a-Se₀.₈₉Ag₀.₁₁ / ML-r2SCAN+rVV10 (remark: a learned potential made the glass) / energy of formation ΔEf: 0.09 eV atom⁻¹
a-Ta₀.₆₇Te₀.₃₃O₂.₃₃ / ML-r2SCAN+rVV10 (remark: a learned potential made the glass) / energy of formation ΔEf: -2.45 eV atom⁻¹
amorphous P oxynitride with 11% N / ML-r2SCAN+rVV10 (remark: a learned potential made the glass) / energy of formation ΔEf: -2.13 eV atom⁻¹
a-B₀.₈₂C₀.₁₈ (2.512 g/cm3) / ML-r2SCAN+rVV10 (remark: a learned potential made the glass) / energy of formation ΔEf: 0.25 eV atom⁻¹
a-Te₀.₄₅Ta₀.₂₈As₀.₂₇ / ML-r2SCAN+rVV10 (remark: a learned potential made the glass) / energy of formation ΔEf: -0.23 eV atom⁻¹
amorphous Si95N5 at 2.397 g/cm³ / ML-r2SCAN+rVV10 (remark: a learned potential made the glass) / energy of formation ΔEf: 0.19 eV atom⁻¹
a-Sn₀.₈Ge₀.₁₄W₀.₀₆Ox / ML-r2SCAN+rVV10 (remark: a learned potential made the glass) / energy of formation ΔEf: -1.74 eV atom⁻¹
a-As₀.₅₂Se₀.₃₃Ge₀.₁₅ / ML-r2SCAN+rVV10 (remark: a learned potential made the glass) / energy of formation ΔEf: 0.00 eV atom⁻¹
a-In₀.₄₈Se₀.₄₁Ge₀.₁₁ / ML-r2SCAN+rVV10 (remark: a learned potential made the glass) / energy of formation ΔEf: -0.37 eV atom⁻¹
a-Ge₀.₄Se₀.₃₂Si₀.₂₈ / ML-r2SCAN+rVV10 (remark: a learned potential made the glass) / energy of formation ΔEf: -0.04 eV atom⁻¹
amorphous Co48Zn13P21Ti18 / ML-r2SCAN (remark: a learned potential made the glass) / energy of formation ΔEf: -0.35 eV atom⁻¹
a-Nb₀.₄₅Al₀.₂₈P₀.₁₇Zr₀.₁O₂.₁₇ / ML-r2SCAN+rVV10 (remark: a learned potential made the glass) / energy of formation ΔEf: -2.94 eV atom⁻¹
a-Y₀.₅₃Al₀.₂₄Si₀.₂₃O₁.₆₁ / ML-r2SCAN+rVV10 (remark: a learned potential made the glass) / energy of formation ΔEf: -3.53 eV atom⁻¹
amorphous silicon-carbon-nitrogen (68 at.% Si, 25 at.% C and 7 at.% N, 2.215 g/cm3) / ML-r2SCAN+rVV10 (remark: a learned potential made the glass) / energy of formation ΔEf: 0.21 eV atom⁻¹
amorphous silicon titanium aluminum oxynitride (Si₀.₅₆Ti₀.₃₁Al₀.₁₃O₀.₉₆₇N₀.₆₄₅) / ML-r2SCAN+rVV10 (remark: a learned potential made the glass) / energy of formation ΔEf: -2.28 eV atom⁻¹
a-Si₀.₈₉P₀.₀₈Al₀.₀₃Ox / ML-r2SCAN+rVV10 (remark: a learned potential made the glass) / energy of formation ΔEf: -2.91 eV atom⁻¹